the Hf<sub>4</sub>NiGa (332) surface (P4/mcc, #124) was studied in ML-DFT (r2SCAN), where its surface energy equals 2.06 J/m2.
Within ML-r2SCAN+rVV10, non-crystalline In<sub>0.65</sub>Al<sub>0.24</sub>Ge<sub>0.11</sub>O<sub>1.555</sub> (remark: a learned potential made the glass) is found to have an elastic modulus (E) of 110 GPa.
Within ML-DFT (r2SCAN), the (110) surface of Lu2AuAl (P4/mmm) is found to have a WF of 3.69 eV.
Within ML-DFT (r2SCAN), Lu<sub>5</sub>YN<sub>6</sub> (C2/m, #12) is found to have a hole effective mass of 0.48 m_0.
amorphous HfO<sub>2</sub> with a crystalline AgZrN<sub>2</sub> overlayer was studied in ML-DFT (r2SCAN) (remark: a learned potential made the glass), where its unrelaxed work of separation equals 2.11 J/m2.
An isolated Si solute atom in Mn (I-43m, #217) was studied in ML-DFT (r2SCAN), where its heat of solution with respect to the pure elemental solute equals -0.95 eV.
Ag3In3SnS8 (R-3m) was studied in ML-DFT (r2SCAN), where its heat of formation equals -0.54 eV per atom.
amorphous Se68Ti17Hf9Ga6 oxide was studied in ML-r2SCAN+rVV10 (remark: a learned potential made the glass), where its gravimetric density equals 4.51 g/cm^3.
Cr<sub>3</sub>WTe<sub>6</sub> (Pmma, #51) was studied in ML-DFT (r2SCAN), where its bulk modulus B equals 43.9 GPa.
Within ML-r2SCAN+rVV10 with HSE06 band edges, 1L-PdS<sub>2</sub>/PtTe (remark: this method failed a lab check) is found to have a barrier height Φ<sub>Bn</sub> of 0.83 eV.
cubic Pt(111) on top of tetragonal Pr<sub>2</sub>O<sub>2</sub>Te(101) was studied in ML-r2SCAN+rVV10 (remark: this method failed a lab check), where its work of separation per unit area equals 1.43 J/m2.
Within ML-r2SCAN+rVV10 with HSE06 band edges, CuAu(101) on top of ZnTiO<sub>3</sub>(0001) (ilmenite structure) is found to have a barrier height Φ<sub>Bn</sub> of 2.28 eV.
Within ML-G0W0 with spin-orbit coupling, Al<sub>2</sub>MoO<sub>6</sub> (Pbcn, #60) is found to have an estimated energy band gap of 3.60 eV.
non-crystalline Si<sub>0.67</sub>Ti<sub>0.2</sub>Al<sub>0.13</sub>O<sub>1.935</sub> was studied in ML-DFT (r2SCAN) (remark: a learned potential made the glass), where its formation energy equals -2.97 eV per atom.
A V<sub>Li</sub> center in LiCuZnHfTe<sub>4</sub> (I-4, #82) (growth conditions giving the lowest defect formation energy) was studied in ML-r2SCAN+rVV10 with HSE06 band edges (remark: further charges may be stable), where its defect formation energy with E<sub>F</sub> halfway between the VBM and CBM equals 0.12 eV.
Within ML-r2SCAN+rVV10 with HSE06 band edges, F-43m TiPtSn(100) on P-1 Nb2Se9(001) is found to have a valence-band offset (film minus the substrate) of 0.34 eV.